# Surrogate-model predictions for possibly hypothetical materials (not simulated directly)

Calculations on monoclinic Ba₇W₄O₁₉ (C2/m) with ML-r2SCANh (remark: without LO-TO splitting) yield a highest-frequency Γ mode without LO–TO splitting of 891 1/cm. With ML-r2SCAN+rVV10 with HSE06 band edges, we obtain for NiAl(110) on BaSO4(001) (baryte structure) a barrier height ΦBn of 3.9 eV. Calculations on Ca4MnF10 (I4/m) with ML-r2SCAN+U and HSE06 yield an electronic part of the relative permittivity (εel) of 2.2. With ML-r2SCAN, we obtain for the (010) surface of Sr2ZnSb2 (Ibam) an IP of 3.3 eV. With ML-r2SCAN, we obtain for MoAl₅ on H-terminated diamond (110) an interface energy E_int of 0.7 J/m2. Calculations on tetragonal La₂NiRh₄Sb₃ (P-4m2) with ML-r2SCAN yield a plasma frequency of 2.4 eV. Calculations on an In₀.₁₈₇₅Al₀.₁₈₇₅Ga₀.₆₂₅Sb/Ga₀.₉₃₇₅In₀.₀₆₂₅Sb heterostructure, coherently strained to (001)-oriented GaSb with ML-HSE06+SOC (remark: this method failed a lab check) yield a conduction band offset (second layer relative to the first layer) of -0.2 eV. Calculations on the (001) face of orthorhombic Mg₃ZrO₅ (Pmma) (from the bulk band edges) with ML-r2SCAN yield an IP of 6.3 eV. With ML-r2SCAN+rVV10, we obtain for W(110) on ZrO2-ended BaZrO3(001) (cubic perovskite structure) (remark: this method failed a lab check) a work of separation of 1.7 J/m2. With ML-HSE06+SOC, we obtain for an In₀.₄₃₇₅Ga₀.₅₆₂₅As₀.₀₆₂₅P₀.₉₃₇₅/AlP heterostructure, coherently strained to (001)-oriented GaAs (remark: this method failed a lab check) a valence band offset (first layer relative to the second layer) of 0.5 eV. With ML-r2SCAN, we obtain for orthorhombic BaTa₂GaO₆ (Cmmm) a bulk elastic modulus of 183 GPa. Calculations on the (001) face of triclinic BaCuN₂O₇ (P-1) (from the bulk band edges) with ML-HSE06 yield an IP of 8.0 eV. Calculations on a neutral niobium-site vacancy (V_Nb) in tetragonal PdNbAl₂ (P4/mmm) (Nb-rich regime) with ML-r2SCAN yield a formation energy E_f of 2.1 eV. Calculations on monoclinic Zn₂AuInCl₄ (P2₁/m) with ML-r2SCAN yield an isotopically pure average lattice thermal conductivity at room temperature (r2SCAN, BTE) of 0.5 W m⁻¹ K⁻¹. Calculations on NaReC2 (P21/m) with ML-HSE06 yield a predicted Eg of 0.0 eV. Calculations on the (01-2) surface of BiW2S4Cl2F (P1) with ML-r2SCAN yield an E_surf of 0.5 J/m2.